1. Hf3MnV3GaRh18 (P4/mmm): ML-DFT-r2SCAN estimated band gap 0.00 eV
2. Hf3CrN2 (Cmcm): ML-DFT-HSE06 estimated band gap 0.00 eV